Surrogate-model predictions (not calculations)

compound	symmetry	case	method	activation barrier for hopping [eV]
Mn<sub>6</sub>Be<sub>14</sub>Cu<sub>3</sub>N<sub>7</sub>	C2/m	Be vacancy hopping, path: the easiest	ML-r²SCAN on a learned potential's paths	1.02
In<sub>7</sub>GaP<sub>8</sub>	F-43m	interstitial Ga (Ga<sub>i</sub>) diffusion, ion charge: 3, path: the easiest	ML-r²SCAN+rVV10 on a learned potential's paths	1.31
LiAu<sub>5</sub>	P6/mmm	interstitial Au (Au<sub>i</sub>) diffusion, path: the easiest	ML-r²SCAN on a learned potential's paths	0.23
Mg<sub>3</sub>SrPo<sub>4</sub>	P-43m	interstitial Mg (Mg<sub>i</sub>) diffusion, ion charge: 2, path: the easiest	ML-r²SCAN+rVV10 on a learned potential's paths	0.53
Ba<sub>3</sub>Y<sub>2</sub>ReO<sub>9</sub>	P-3m1	interstitial O (O<sub>i</sub>) diffusion, path: the easiest	ML-r²SCAN on a learned potential's paths	0.59
ruthenium	P6<sub>3</sub>/mmc	Ru vacancy hopping, path: the easiest	ML-r²SCAN on a learned potential's paths	1.99
Hf6N	P-31c	Hf migration by the interstitial mechanism, path: the easiest	ML-r²SCAN on a learned potential's paths	0.70
NaCaAlF<sub>6</sub>	P-31c	interstitial Ca (Ca<sub>i</sub>) diffusion, ion charge: 1, path: the easiest	ML-HSE06 on a learned potential's paths	1.39
LiSrLuS<sub>3</sub>	C2/m	Sr vacancy hopping, ion charge: 2, path: the easiest	ML-HSE06 on a learned potential's paths	1.51
Na<sub>3</sub>Cd<sub>2</sub>PaS<sub>6</sub>	C2/m	interstitial S (S<sub>i</sub>) diffusion, path: the easiest	ML-r²SCAN+rVV10 on a learned potential's paths	0.66
Ca<sub>4</sub>HfTi<sub>3</sub>O<sub>12</sub>	I4mm	interstitial Ca (Ca<sub>i</sub>) diffusion, ion charge: 2, path: the easiest	ML-HSE06 on a learned potential's paths	0.54
RaTiO<sub>3</sub>	Pnma	O vacancy hopping, ion charge: -2, path: the easiest	ML-r²SCAN on a learned potential's paths	0.43
V<sub>4</sub>TcIr<sub>14</sub>	C2/m	Ir vacancy hopping, path: the easiest	ML-r²SCAN on a learned potential's paths	2.61
Ca<sub>2</sub>HfO<sub>4</sub>	I4<sub>1</sub>/acd	interstitial O (O<sub>i</sub>) diffusion, path: the easiest	ML-r²SCAN+U on a learned potential's paths	0.97
KNaLiP7	Pbca	K migration by the vacancy mechanism, charge: 3, path: the easiest	ML-HSE06 on a learned potential's paths	0.58
Ba<sub>3</sub>Sr<sub>3</sub>Al<sub>4</sub>O<sub>12</sub>	C222	interstitial O (O<sub>i</sub>) diffusion, ion charge: -2, path: the easiest	ML-r²SCAN on a learned potential's paths	0.91
TlNbO<sub>2</sub>F<sub>2</sub>	Pc	Nb vacancy hopping, ion charge: 1, path: the easiest	ML-HSE06 on a learned potential's paths	2.16
SnSi<sub>2</sub>As<sub>4</sub>	P-42m	Sn vacancy hopping, ion charge: 3, path: the easiest	ML-r²SCAN+rVV10 on a learned potential's paths	1.20
Y<sub>4</sub>ZnSn<sub>3</sub>	Pmm2	interstitial Sn (Sn<sub>i</sub>) diffusion, path: the easiest	ML-r²SCAN on a learned potential's paths	0.67
ZnWS<sub>2</sub>	P6<sub>3</sub>/mmc	interstitial Zn (Zn<sub>i</sub>) diffusion, path: the easiest	ML-r²SCAN on a learned potential's paths	0.34
SrCuSbOS<sub>2</sub>	P2<sub>1</sub>/m	Cu vacancy hopping, ion charge: 1, path: the easiest	ML-HSE06 on a learned potential's paths	0.38
bismuth tantalate	I4<sub>1</sub>/a	Bi vacancy hopping, ion charge: 3, path: the easiest	ML-r²SCAN on a learned potential's paths	2.74
Cu<sub>2</sub>CdSiTe<sub>4</sub>	I-42m	Cu vacancy hopping, ion charge: 1, path: the easiest	ML-r²SCAN+rVV10 on a learned potential's paths	0.85
lanthanum gallate	R-3c	La vacancy hopping, ion charge: 3, path: the easiest	ML-r²SCAN on a learned potential's paths	3.82
LaGdHf<sub>2</sub>O<sub>7</sub>	Imma	O vacancy hopping, ion charge: 1, path: the easiest	ML-HSE06 on a learned potential's paths	0.52
CaGa2O4	P2/m	O migration by the vacancy mechanism, charge: -2, path: the easiest	ML-r²SCAN on a learned potential's paths	0.91
MgCuGe<sub>4</sub>	P-1	Ge vacancy hopping, path: the easiest	ML-HSE06 on a learned potential's paths	0.37
Ni<sub>3</sub>RuSb<sub>3</sub>	P2<sub>1</sub>/m	Sb vacancy hopping, path: the easiest	ML-r²SCAN on a learned potential's paths	1.42
Si<sub>2</sub>OS<sub>3</sub>	P-4n2	interstitial Si (Si<sub>i</sub>) diffusion, ion charge: 2, path: the easiest	ML-HSE06 on a learned potential's paths	1.12
Bi2O3	Pbcn	O migration by the vacancy mechanism, charge: -2, path: the easiest	ML-r²SCAN on a learned potential's paths	0.53
LiCuO	I4<sub>1</sub>/acd	Li vacancy hopping, ion charge: 2, path: the easiest	ML-r²SCAN on a learned potential's paths	0.53
RbCeHgO<sub>3</sub>	C2/m	O vacancy hopping, ion charge: -2, path: the easiest	ML-r²SCAN on a learned potential's paths	0.60